Machine-learning estimates, not calculations

Fe2B(211) on a ThN(100) substrate by ML-r²SCAN+rVV10 => work of separation (WoS) 2.89 J/m2
NbRu(101) on a TlInS2(0001) substrate by ML-r²SCAN+rVV10 (remark: this method failed a lab check: work of separation) => work of separation (WoS) 0.88 J/m2
PaIr3(100) on a SrHBr(001) substrate by ML-r²SCAN+rVV10 (remark: this method failed a lab check: work of separation) => work of separation (WoS) 0.9 J/m2
MgB2(10-11) on a SnF3(110) substrate by ML-r²SCAN+rVV10 (remark: this method failed a lab check: work of separation) => work of separation (WoS) 2 J/m2
TiAl3(001) on a CuRhO2(01-12) substrate by ML-r²SCAN+rVV10 (remark: this method failed a lab check: work of separation) => work of separation (WoS) 3.39 J/m2
HfGe2(001) on a PdGe(011) substrate by ML-r²SCAN+rVV10 => work of separation (WoS) 1.82 J/m2
CoAl(110) on a Bi2O2Se(103) substrate by ML-r²SCAN+rVV10 (remark: this method failed a lab check: work of separation) => work of separation (WoS) 1.55 J/m2
P63/mmc Re(10-11) on C2221 Y3TaO7(110) by ML-r²SCAN+rVV10 (remark: this method failed a lab check: work of separation) => work of separation (WoS) 2.03 J/m2